a-ZrO2 with a Nb3Cu overlayer; ML-r2SCAN meta-GGA (remark: a learned potential made the glass); rigid work of separation: 2.86 J/m2
a-ZrO2 with a largely disordered Cu3Zr overlayer; ML-r2SCAN meta-GGA (remark: a learned potential made the glass); rigid work of separation: 3.35 J/m2
SbRh on amorphous Al2O3; ML-r2SCAN meta-GGA (remark: a learned potential made the glass); rigid work of separation: 0.13 J/m2
a-Al2O3 with a NbAu overlayer; ML-r2SCAN meta-GGA (remark: a learned potential made the glass); rigid work of separation: 0.96 J/m2